Machine-learning estimates, not calculations

| Compound | Symmetry | Case | Theory | Result |
|---|---|---|---|---|
| hexagonal La2O3 | P-3m1 | Lu_La-Sb_La complex | ML-HSE06 | charge-conserving binding energy for Lu_La(0) + Sb_La(0) → Lu_La–Sb_La(0) 0.15 eV |
| 2H-WSe2 | P63/mmc | C substituting for Se paired with Mo substituting for W | ML-HSE06 | binding energy for C_Se(0) + Mo_W(0) → C_Se–Mo_W(0) -0.05 eV |
| wurtzite GaN | P63mc | interstitial O atom and the Ge_Ga substitutional defect side by side | ML-estimated HSE06 | binding energy, neutral complex from neutral partners 0.59 eV |
| monoclinic HfO2 | P21/c | Te-on-O substitution paired with Br substituting for O at nearest-neighbour distance | estimated HSE06 | energy released by the reaction Br_O(-1) + Te_O(-2) → Br_O–Te_O(-3) 0.81 eV |